tetragonal La6In5NiAu4 (space group P4/mmm) by ML-r2SCAN meta-GGA => Debye temperature 189 K
rhombohedral CoAlO3 (space group R32) by ML-r²SCAN+U => universal anisotropy index 0.160
monoclinic MnGa4O8 (space group C2/m) by ML-r²SCAN+U => elastic constant (C33) 311 GPa
hexagonal Ra2Ca2Sb2O (space group P63/mmc), at T = 300 K by ML-r²SCAN+rVV10 => lattice thermal conductivity 2.29 W/(m K)